Provenance: each value below was estimated by a machine-learned model emulating the named method, and none was calculated or measured. Some random noise has been added.

Next is Cu (111) on N-terminated tungsten carbide-type TaN (0001) with 1.2e15 C atoms per square centimetre between them (remark: not checked against measurements), where ML-estimated r2SCAN puts the relaxed separation energy per unit area at 2.03 J/m2.
The ML-estimated r2SCAN+rVV10 prediction for the interfacial work of separation (both surfaces relaxed, impurity retained by the one that binds it more strongly) of Cr (110) on rock salt-type TaN (110) with a sheet density of 2.4e14 P atoms per cm² where the two meet (remark: this method has passed no lab check, and failed one on pairs that react) is about 3.6 J/m2.
Using ML-estimated HSE06, we find that the Eb (neutral defects, isolated defects minus complex) for the (Cu_{In}–Be_{In}) defect complex in bixbyite indium oxide (Ia-3) is 0.2 eV.
For an interstitial vanadium atom at the Re (hcp)/SiGe (110) interface (remark: an idealized interface), we find the ML-estimated r2SCAN energy of segregation (dopant at the optimal interface site minus dopant in the semiconductor) to be -2.34 eV.
ML-estimated HSE06 | B on Si's site next to interstitial Cr in α-quartz SiO2 (P3221) | E_b (neutral defects, positive = bound) | 6.5 eV
Question: For substitutional As on the Ge site at the plane of contact between HfAl₃ and Ge (110) (remark: an idealized interface), what is the segregation energy (best interface site versus semiconductor bulk, negative values favour pile-up) in ML-estimated r2SCAN? Answer: -1.29 eV.
Within the ML-estimated HSE06 approximation, the Eb for neutral defects (energy cost of separating the pair) for substitutional Co neighboring substitutional Hf in Si takes the value 1.8 eV.
The predicted association energy (neutral defects, energy cost of separating the pair) for a vacancy of P next to Sn on Ga's site in zinc-blende GaP (F-43m), using ML-estimated HSE06, is 1.5 eV.
Entry for TiN (001) deposited over 1.0e15 S atoms per square centimetre on PtSi (011) (remark: not checked against measurements): ML-estimated r2SCAN separation energy per unit area (after relaxation, impurity kept on the side that minimizes the energy) = about 0.8 J/m2.
For the boron interstitial paired with a calcium-on-lanthanum substitution in hexagonal La2O3 (P-3m1), the ML-estimated HSE06 binding energy (positive if they attract) (between neutral defects) is 5.13 eV.
